Neural-network predictions for materials that may not exist:

formula & space group & case & functional & remark & result \\
\hline
Ga₂AgAsSe₂ & I-4m2, No. 119 & Sr-for-Ag substitution & ML-r²SCAN+rVV10 with HSE06 band edges & further charges may be stable & transition level above valence band (+1/0) 0.90 eV \\
GaMgAt₅ & I4/m, No. 87 & - & ML-r²SCAN+rVV10 & - & electron effective mass 0.34 electron masses \\
α-Ta & - & dilute Bi impurity & ML-r²SCAN & - & heat of solution from its element 0.73 eV \\
HfRb₂I₆ & Pm, No. 6 & - & ML-HSE06+D3 & - & formation energy -1.33 eV per atom \\
amorphous arsenic-selenium (50 at.% As and 50 at.% Se) & - & - & an ML model of a learned potential & - & density 4.28 g/cm³ \\
Ga₂Au₆Y & P-43m, No. 215 & - & ML-r²SCAN & - & plasma frequency 4.35 eV \\
SiO₂/HfO₂ (amorphous, oxide dipole layer with Ti/Pb = 75/25) & - & - & ML-r²SCAN & a learned potential made the glass; this method failed a lab check; the HfO2 is largely crystalline & threshold shift -0.296 V \\
Nb₃Os on top of AlGaN₂ (000-1) & - & - & ML-r²SCAN with HSE06 band edges & this method failed a lab check & electron barrier 1.70 eV \\